Rough figures, taken from calculations and perturbed at random

approximate DFT-HSE06 predicts that the F_O-Vac_Al associate in alpha-alumina (space group R3̄c) (remark: the host may rearrange around F_O–v_Al(+2); the host may rearrange around v_Al(+1); v_Al can rearrange into a lower defect) has a pair binding energy for F_O⁺ + Vac_Al⁺ → (F_O-Vac_Al)²⁺ (positive if bound) of 0.65 eV. approximate DFT-HSE06 gives the S_O-W_Hf associate in monoclinic hafnium oxide (space group P2₁/c) (remark: S_O–W_Hf(+6) may not be converged; the host may rearrange around S_O–W_Hf(+6); a level of S_O–W_Hf may be missing) a pair binding energy for S_O⁴⁺ + W_Hf²⁺ → (S_O-W_Hf)⁶⁺ (positive if bound) of -1.45 eV.